Surrogate-model predictions

rock-salt MgO, P on the Mg site paired with a Mg vacancy with charge +1 by ML-predicted r2SCAN → kinetic barrier to long-range diffusion 3.36 eV
zinc-blende BAs, F on the As sublattice and Zr occupying one B site side by side by estimated HSE06 (remark: shallow levels aren't counted) → CBM-referenced depth of ε(0/-1) 0.74 eV
c-Si, nearest-neighbor pair of an extra, interstitial Fe atom and an As_Si substitution by ML-HSE06 → energy gain upon As_Si(+1) + Fe_i(+1) → As_Si–Fe_i(+2) -0.45 eV
3C-SiC, nearest-neighbour configuration of the Mg_C substitutional defect and Ga on the C sublattice by ML-estimated HSE06 → binding energy (positive if they attract) (Ga_C(0) + Mg_C(+1) → Ga_C–Mg_C(+1)) 1.51 eV
monoclinic HfO2 (space group P21/c), Li on Hf's site next to interstitial Cu by surrogate HSE06 → complex binding energy with E_F at mid-gap 2.46 eV
fcc Cu, C_Cu–V_Cu pair by ML-predicted r2SCAN → rate-limiting migration barrier 1.01 eV
ZrSiO4 (space group I41/amd), interstitial H atom immediately neighbouring one As atom in place of a host Si atom by estimated HSE06 (remark: shallow levels aren't counted) → transition level above valence band (0/-2) 5.27 eV
bulk hexagonal BN, Al on B's site next to Hf on B's site by ML-estimated HSE06 → binding energy associated with Al_B(0) + Hf_B(-1) → Al_B–Hf_B(-1) 1.11 eV
bulk 2H-MoS2, F on the S site next to an In_Mo substitution by ML-HSE06 → binding energy for F_S(0) + In_Mo(-2) → F_S–In_Mo(-2) 0.92 eV
sapphire (Al2O3), Fe on Al's site next to interstitial O by ML-estimated HSE06 (remark: shallow levels aren't counted) → -2/-3 level relative to the VBM 5.27 eV
monoclinic ZrO2 (space group P21/c), carbon replacing an oxygen atom next to phosphorus substituting for zirconium by surrogate HSE06 → binding energy for all-neutral constituents 3.52 eV
wurtzite AlN, complex of scandium on the aluminum site and interstitial lithium by estimated HSE06 (remark: shallow levels aren't counted) → thermodynamic +1/-1 level above the valence band 5.18 eV
HfSiO4 (space group I41/amd), Ge-on-Si substitution and Ga at a site normally held by Si on neighbouring sites by ML-predicted HSE06 (remark: shallow levels aren't counted) → position of the +1/0 level above the VBM 0.35 eV
β-Si3N4, S on the N sublattice paired with an interstitial H atom at nearest-neighbour distance by estimated HSE06 → E_B (neutral) 3.42 eV
bixbyite In2O3 (space group Ia-3), Na on In's site next to interstitial In by ML-predicted HSE06 (remark: shallow levels aren't counted) → transition level above valence band (+2/+1) 0.09 eV
In0.5Ga0.5As, with In and Ga in alternate (001) planes (the real alloy is mostly random), Na on the Ga sublattice directly beside the H_i defect by ML-estimated HSE06 → equilibrium binding energy at the conduction band's bottom 1.11 eV
wurtzite GaN (space group P63mc), Cl_N-La_Ga complex by ML-HSE06 (remark: shallow levels aren't counted) → transition level above valence band (+2/0) 3.03 eV
zinc-blende SiGe, C-on-Si substitution and Ga occupying one Si site on neighbouring sites, an ordered alloy by ML-HSE06 → binding energy with pair and constituents neutral 0.09 eV
wurtzite ZnO, N on O's site next to interstitial Na by ML-estimated HSE06 → binding energy (positive if they attract) (Fermi level at the conduction band's bottom) 0.67 eV
beta-Ga2O3, complex of Ga substituting for O and one O atom in an interstitial position at nearest-neighbour separation by ML-estimated HSE06 (remark: shallow levels aren't counted) → ε(+3/+1) referenced to the valence band edge 2.22 eV
Hf0.5Zr0.5O2 in hafnia's polar orthorhombic form, with Hf and Zr in alternate (001) planes, Be at a Hf site paired with a H interstitial by surrogate HSE06 → stabilization energy of the pair in Be_Hf(0) + H_i(+1) → Be_Hf–H_i(+1) 1.06 eV
anatase TiO2 (space group I41/amd), Sr on the Ti site paired with interstitial Mn by estimated HSE06 → association energy for Sr_Ti(-1) + Mn_i(+4) → Sr_Ti–Mn_i(+3) 1.06 eV
quartz-type GeO2, Ba on Ge's site next to Te on O's site by ML-HSE06 → pair binding energy (Ba_Ge(-2) + Te_O(0) → Ba_Ge–Te_O(-2)) 1.15 eV
alpha-Ge, complex of a single Te atom replacing Ge and Ag at a site normally held by Ge at nearest-neighbour separation by surrogate HSE06 → stabilization energy of the pair in Ag_Ge(-1) + Te_Ge(+2) → Ag_Ge–Te_Ge(+1) 1.19 eV
BeO (space group P63mc), vacancy-mediated hafnium diffusion, wurtzite, on Be's site, paired with a vacancy of Be, charge 0 by ML-r2SCAN → hopping barrier for long-range diffusion 2.55 eV
alpha-quartz SiO2 (space group P3221), V_Si-F_i pair by ML-HSE06 → energy gain upon v_Si(-4) + F_i(-1) → v_Si–F_i(-5) -1.56 eV
zinc-blende CdTe, Mn(i) [+2] by ML-predicted r2SCAN → energy barrier for diffusion (excluding formation) 0.56 eV
AlAs (space group F-43m), vacancy-mediated I_As (V_As partner) in charge state +1, zinc-blende by ML-estimated r2SCAN → migration barrier 2.93 eV
diamond, substitutional Pd on the C sublattice paired with a H interstitial by ML-HSE06 (remark: shallow levels aren't counted) → (0/-1) level measured from the valence band maximum 2.72 eV
ZnTe (space group F-43m), interstitial Si atom carrying total charge +2, zinc-blende by ML-estimated HSE06 → migration energy 0.77 eV
fluorite CaF2, Mo substituting for Ca and N occupying one F site on neighbouring sites by ML-estimated HSE06 (remark: shallow levels aren't counted) → ε(+4/+3) referenced to the valence band edge 1.39 eV